# Machine-learning estimates (not first-principles results)

ML-hybrid DFT (HSE06) run on AgCu3O2 (R-3m), Ir on O's site (remark: further charges may be stable) finished: transition level above valence band (0/-1) = 1.15 eV
ML-r²SCAN+rVV10 with HSE06 band edges run on P2/c MgWO4(11-1) on I4/mcm Ba3SiO5(001) finished: valence offset (film less substrate) = -2.68 eV
ML-r²SCAN+rVV10 with HSE06 band edges run on Bi2Te3 (bismuth telluride) (#12), V(Te) defect, in the growth environment that most promotes this defect (remark: further charges may be stable) finished: formation energy with Fermi level in mid gap = 0.89 eV
ML-DFT (r2SCAN) run on PdRbCsTeO5 (#59) finished: formation energy = -1.31 eV per atom
ML-DFT (r2SCAN) run on SrSnF6 (strontium tin fluoride) (#148), (11-20)-oriented surface, from the bulk band edges finished: ionization potential = 10.41 eV
ML-hybrid DFT (HSE06) run on CuLaSrTeS2 (#63), S(i) defect (remark: further charges may be stable) finished: transition level above valence band (+1/0) = 0.05 eV
ML-DFT (r2SCAN) run on amorphous 86.9La2O3–13.1HfO2 (mol%) (remark: a learned potential made the glass) finished: static dielectric constant = 26.6
ML-hybrid DFT (HSE06) run on (111) FeSr2Ge2O7 surface (#113), from the bulk band edges finished: ionization potential = 4.81 eV
ML-r²SCAN+rVV10 with HSE06 band edges run on SnSe(010) (Cmcm)/cubic Rb2O(111) interface finished: valence offset (film less substrate) = -0.04 eV
ML-r²SCAN with HSE06 band edges run on SiO2 (C2221), B on Si's site (remark: further charges may be stable) finished: transition level above valence band (0/-1) = 2.95 eV
ML-DFT (r2SCAN) run on Zn15Ga5Sn2Rh4 (I-42m) finished: shear modulus = 46.8 GPa
ML-r²SCAN+U run on Fe3Sr6ICl2O9 (#2) finished: mean electron effective mass = 33 electron masses
ML-DFT (r2SCAN) run on amorphous As14Te36S24Ge26 (remark: a learned potential made the glass) finished: static dielectric constant = 15.7
ML-hybrid DFT (HSE06) run on Ca5Ga2As6 (calcium gallium arsenide) (#55), Si(As) defect (remark: further charges may be stable) finished: transition level above valence band (0/-1) = 0.39 eV
ML-r²SCAN+rVV10 run on amorphous 43.9In2O3–38.8SnO2–17.3SiO2 (mol%) (remark: a learned potential made the glass) finished: density = 6.29 g/cm³
ML-DFT (PBEsol) run on Co-Cu-Sn compound Co2CuSn (#225) finished: resistivity at 300 K = 8.7 μΩ cm
ML-DFT (r2SCAN) run on Sc-In-Ag-Pd compound ScIn3Ag2Pd2 (#123) finished: predicted band gap = 0.00 eV
ML-r²SCAN+rVV10 run on cubic BaO(100)/trirutile MgSb2O6(100) interface (remark: this method failed a lab check) finished: work of separation = 0.61 J/m²
ML-r²SCAN+rVV10 run on Ca-Ni-Cu compound Ca3Ni4Cu4 (#217), (110)-oriented surface finished: work function = 2.99 eV
ML-r²SCAN with HSE06 band edges run on CdSe (cadmium selenide) (#216), Gd(Cd) defect, in the growth environment that most promotes this defect (remark: further charges may be stable) finished: formation energy with Fermi level in mid gap = 0.26 eV
ML-DFT (r2SCAN) run on CaAs2O4 (#135) finished: mean linear thermal expansion at 300 K = 13.6 ppm/K
ML-r²SCAN+rVV10 run on bilayer La2Se5 (remark: this method failed a lab check) finished: work of separation = 0.368 J/m²
ML-DFT (r2SCAN) run on Rh3K4Ge3O12Cl (#218) finished: electronic permittivity = 3.63
ML-DFT (PBEsol) run on Cr2Ga16GeIr8 (#139) finished: shear modulus = 66 GPa
ML-DFT (r2SCAN) run on Hf-Cu-Sc compound HfCu4Sc3 (#166) finished: plasma frequency = 4.12 eV
ML-DFT (r2SCAN) run on Y-Co-Zn compound YCoZn4 (#216), (210)-oriented surface finished: adsorption energy of H by r2SCAN = -0.75 eV
ML-r²SCAN+rVV10 run on Rb2CaUSe4 (P2/m) finished: hole mass = 2.02 m_e
ML-DFT (r2SCAN) run on Sr2CaTeO6 (C2/m), (31-1) surface finished: surface energy = 1.24 J/m²
ML-DFT (r2SCAN) run on Ni8Ga2Zr7Hf2C6 (#123) finished: formation energy = -0.67 eV per atom
ML-hybrid DFT (HSE06) run on orthorhombic SnCa2, Li(Ca) defect (remark: further charges may be stable) finished: transition level above valence band (0/-1) = 0.00 eV
ML-DFT (r2SCAN) run on RuHf–Al2O3 interface (remark: a learned potential made the glass) finished: unrelaxed work of separation = 3.01 J/m²
ML-r²SCAN with HSE06 band edges run on HoNaSe₂ (R-3m), antisite Na on the Ho sublattice, at the allowed chemical potentials that minimize its formation energy (remark: further charges may be stable) finished: formation energy with Fermi level in mid gap = -0.19 eV